{"formula": "LaOBr (001) [P4/nmm]/TaON (111) [P2_1/c] heterostructure", "xc": "ML-r²SCAN+rVV10 with HSE06 band edges", "valence band offset E_v(film) − E_v(substrate) [eV]": -0.73}
{"formula": "cubic Be3N2", "xc": "ML-r²SCAN", "κ_L (avg., isotopically pure, 300 K, r2SCAN-BTE) [W/m-K]": 44}